Machine-learning estimates for real and hypothetical materials (not simulated directly)

compound & space group & system & theory & remark & result \\
\hline
AlCa3P3 & Pnma & T/K = 300 & ML-r2SCAN & - & phonon thermal conductivity of the isotopically pure crystal 3.3 W/m-K \\
NaH & Fm-3m & - & ML-r2SCAN & - & clamped-ion dielectric permittivity ε(∞) 2.76 \\
InPS2Zn2 & Pca21 & - & ML-HSE06 & - & estimated Eg 2.44 eV \\
CrFLaO4 & C2/m & (20-1) surface plane, from the bulk band edges & ML-r2SCAN & - & ionization energy 8.68 eV \\
Ga3InN4 & Pm & - & ML-r2SCAN & - & average linear thermal expansion coefficient at room temperature 4.0 10⁻⁶/K \\
GaGe4Sr2Zn3 & P-4m2 & - & ML-PBEsol & - & ΔHf -0.39 eV per atom \\
amorphous As18W53S29 & - & - & ML-r2SCAN+rVV10 & a learned potential made the glass & mass density (ρ) 11.58 g cm⁻³ \\
O12RhSc7 & P-1 & (110) surface plane & ML-r2SCAN & - & r2SCAN-calculated oxygen adsorption energy ΔE_O 1.33 eV \\
film of Ir2P on Cd2SeTe(001) & - & - & ML-r2SCAN & - & interfacial energy γ 0.99 J/m^2 \\
FeSi23 & P3m1 & - & ML-r2SCAN & - & K0 98 GPa \\
AsPSnZn & I212121 & Sb substituting for Sn & ML-DD-RSH-CAM & further charges may be stable & transition level ε(0/+) measured from the VBM 1.16 eV \\
NaMgF3(001) [Pnma]/NaF(100) [Fm-3m] heterointerface & - & - & ML-r2SCAN+rVV10 with HSE06 band edges & - & VBM of NaMgF3 relative to NaF -0.46 eV \\
Ba5GaIn4 & P4/mmm & - & ML-r2SCAN & - & ωp 4.13 eV \\
Y2Rh2As & Fdd2 & - & ML-r2SCAN & - & ωp 2.14 eV \\
La7Tb2SnO14 & Pm & La and Tb on each other's sites, charge: 0 & ML-r2SCAN & - & close anti-site pair energy -0.41 eV \\
silver zinc phosphate & P21/c & T/K = 300 & ML-r2SCAN & - & phonon thermal conductivity of the isotopically pure crystal 0.95 W/m-K \\
a-SiO2/a-HfO2 interface with Ga–Sn oxide interlayer (cation ratio 50:50) & - & - & ML-r2SCAN & a learned potential made the glass; this method failed a lab check; the HfO2 is largely crystalline & ΔVt 0.045 V \\
P-4m2 InGaAs2(100) [zincblende (110)] on F-43m TiCoSb(110) & - & - & ML-r2SCAN+rVV10 & this method failed a lab check & work of separation W_sep 2.40 J/m^2 \\
WMoTe2Se2 & P-6m2 & Nb on Mo's site, in the growth that favours it most & ML-r2SCAN+rVV10 with HSE06 band edges & further charges may be stable & defect formation energy E^f for a mid-gap Fermi level -0.08 eV \\
KF(100) [Fm-3m]/BaZrO3(100) [Pm-3m] heterointerface, lattice match 2 & - & - & ML-r2SCAN+rVV10 with HSE06 band edges & - & VBM of KF relative to BaZrO3 -3.08 eV \\
BaCaAl4 & P-3m1 & - & ML-r2SCAN & - & ωp 3.85 eV \\
amorphous Si32Ge31Al21P16 oxide & - & - & ML-r2SCAN+rVV10 & a learned potential made the glass & mass density (ρ) 2.84 g cm⁻³ \\
BaBiCa2Sb & P3m1 & - & ML-r2SCAN and r2SCAN+rVV10 & - & ε(0) 12.9 \\
O6SiSnZr & Pna21 & - & ML-HSE06 & - & estimated Eg 5.09 eV \\